These calculated values have been blurred a little, so none is exact.

In the case of the F–Ga complex (F_O–Ga_Zr) in m-zirconium oxide, the metastable acceptor level (0/1−) below Ec from approximate HSE06 is about 0.4 eV.
We consider the La–Y complex (La_Zr–Y_Hf) in monoclinic hafnium zirconate (Pc, No. 7, an ordered alloy), for which the approximate HSE06 metastable acceptor level (0/1−) below Ec is about 4.3 eV.
We consider the Ge–Ti complex (Ge_Al–Ti_Al) in wurtzite aluminium nitride, for which the approximate HSE06 metastable donor level (1+/0) below Ec is about 1.5 eV.
The short answer is that the approximate HSE06 metastable double acceptor level (1−/2−) below Ec for the N–Si complex (N_O–Si_Y) in bixbyite yttrium(III) oxide is about 0.77 eV.
The approximate HSE06 functional places the metastable acceptor level (0/1−) below Ec for Si on Y's site next to a vacancy of Y in cubic Y2O3 (Ia-3) (remark: the host may rearrange around Si_Y–v_Y(0)) at about 4.1 eV.
In the approximate HSE06 description of C on Si's site next to interstitial H in α-quartz SiO2 (P3221), the metastable donor level (1+/0) below Ec is about 3.05 eV.
Approximate HSE06 metastable transition level (5+/4+) below Ec for the S–Zn complex (S_O–Zn_Ga) in monoclinic gallia (remark: S_O–Zn_Ga(+5) can rearrange into a lower defect; S_O–Zn_Ga(+5) has rearranged away from the named sites; S_O–Zn_Ga(+5) may not be converged; the host may rearrange around S_O–Zn_Ga(+5)): 1.6 eV.
For the Sb–vacancy complex (Sb_Sn–Vac_Sn) in rutile tin(IV) oxide (P42/mnm, No. 136) (remark: Sb_Sn–v_Sn can rearrange into a lower defect), the metastable double acceptor level (1−/2−) below Ec at the approximate HSE06 level of theory is about 1.0 eV.
For Sn on Hf's site next to interstitial N in monoclinic HfO2 (P21/c), we find the approximate HSE06 metastable transition level (4+/3+) below Ec to be about 6.01 eV.
The metastable double donor level (2+/1+) below Ec that approximate HSE06 assigns to the Ge–F complex (Ge_Ga–F_i) in α-gallium mononitride is about 2.8 eV.
Applied to the Si–vacancy complex (Si_Al–Vac_Al) in rhombohedral perovskite lanthanum aluminum oxide, approximate HSE06 gives the metastable double acceptor level (1−/2−) below Ec as about 4.03 eV.
Note on the Mg–N complex (Mg_Ti–N_O) in anatase titanium(IV) oxide: metastable acceptor level (0/1−) below Ec with approximate HSE06 is about 0.95 eV.
